Predictions of a model fitted to DFT for materials that may not exist (not calculations)

Al5As4P (C2) by ML-r2SCAN+rVV10 → formation energy -0.64 eV/atom
BiY<sub>5</sub>Se<sub>5</sub> (C2/m) by ML-r2SCAN+rVV10 → formation energy -1.95 eV/atom